Surrogate-model predictions

1. cubic LiZn(111) deposited on orthorhombic Cu$_{2}$SnTe$_{3}$(121): ML-estimated r2SCAN+rVV10 work of separation 1.4 J/m²
2. trigonal Ag$_{2}$F(01$\bar{1}$1) deposited on fcc Cu(100): ML-estimated r2SCAN+rVV10 work of separation 2.1 J/m²
3. perovskite GdScO$_{3}$(100) deposited on tetragonal SnO(001): ML-estimated r2SCAN+rVV10 work of separation 0.4 J/m²
4. P42/mnm IrO2(110) on Pm-3m CsHgF3(100): ML-estimated r2SCAN+rVV10 (remark: this method failed a lab check: work of separation) work of separation 1.7 J/m²
5. cubic BAs(111)A deposited on trigonal Ac$_{2}$O$_{3}$(0001): ML-estimated r2SCAN+rVV10 work of separation 1.6 J/m²
6. Pm-3m Ni3Ge(111) on P63/mcm Ta5N6(0001): ML-estimated r2SCAN+rVV10 work of separation 3.1 J/m²
7. bcc W(110) deposited on trigonal Er$_{2}$O$_{2}$Se(0001): ML-estimated r2SCAN+rVV10 (remark: this method failed a lab check: work of separation) work of separation 1.9 J/m²
8. rutile IrO$_{2}$(100) deposited on fcc Ni(110): ML-estimated r2SCAN+rVV10 work of separation 3.1 J/m²
9. orthorhombic YGe(001) deposited on TaN(10$\bar{1}$0) (P$\bar{6}$2m): ML-estimated r2SCAN+rVV10 work of separation 3.8 J/m²
10. ReO$_{3}$(110) (rhenium trioxide type) covered by Ir(111): ML-estimated r2SCAN+rVV10 (remark: this method has passed no lab check, and failed one on pairs that react) work of separation 0.9 J/m²
11. cubic LaSe(100) deposited on tetragonal AgLaOS(102): ML-estimated r2SCAN+rVV10 (remark: this method failed a lab check: work of separation) work of separation 0.9 J/m²
12. P-62m Pd2Si(10-10) on Fm-3m Rb2PbCl6(111): ML-estimated r2SCAN+rVV10 (remark: this method failed a lab check: work of separation) work of separation 1.4 J/m²
13. orthorhombic Nb$_{5}$B$_{6}$(010) deposited on tetragonal InGaP$_{2}$(112) [zincblende (110)]: ML-estimated r2SCAN+rVV10 (remark: this method failed a lab check: work of separation) work of separation 3 J/m²
14. Cu(111) on SiO2(100) (rutile structure): ML-estimated r2SCAN+rVV10 (remark: this method failed a lab check: a work of adhesion's change between two substrates) work of separation 0.4 J/m²
15. cubic RbAu(110) deposited on tetragonal CdSnP$_{2}$(100): ML-estimated r2SCAN+rVV10 work of separation 0.9 J/m²
16. rock-salt ThSe(100) deposited on L21 Co$_{2}$FeAl(100): ML-estimated r2SCAN+rVV10 work of separation 3.4 J/m²